## Ni6Sc3Ge2 (#229)
ML-r2SCAN, quasi-harmonic to first order results
αV/3 at 300 K (r2SCAN): 12.1 ppm/K

## Ac3Si20Pd6 (#225)
ML-r2SCAN, quasi-harmonic to first order results
αV/3 at 300 K (r2SCAN): 10.2 ppm/K

## Ta4Sc2Ge2Te5 (#55)
ML-r2SCAN, quasi-harmonic to first order results
αV/3 at 300 K (r2SCAN): 10.9 ppm/K

## Ge5O25As6 (#148)
ML-r2SCAN meta-GGA results
average linear thermal expansivity at T = 300 K: 5.3 ppm/K